Pm-3m AuZn(110) on Pnma Ca3SiO(100) / ML-r2SCAN+rVV10 with HSE06 band edges (remark: this method failed a lab check) / Schottky barrier height for electrons: 0.79 eV
tetragonal Zr2CoCu (space group No. 123) / ML-r²SCAN / formation energy: -0.19 eV/atom
LiBaSb (space group I-4), (001) surface / ML-r2SCAN+D4 / E_vac − E_VBM: 2.79 eV
ScNi2Ga on c-BN(001) / ML-r2SCAN with HSE06 band edges (remark: this method failed a lab check) / Schottky barrier height for electrons: 3.07 eV
trigonal MnTiTeO6(10-10) slab (space group No. 163) / ML-r2SCAN+U+rVV10 / E_vac − E_VBM: 6.36 eV
Zn2SnP4 (space group Pnma), at 300 K / ML-r²SCAN / phonon thermal conductivity of the isotopically pure crystal: 7.4 W/(m K)
YAg in contact with 6H-SiC (0001) / ML-r²SCAN / interfacial energy σ: 1.30 J m-2
body-centered cubic Mo, isolated Cr solute atom / ML-r²SCAN / heat of solution with respect to the pure elemental solute: 0.20 eV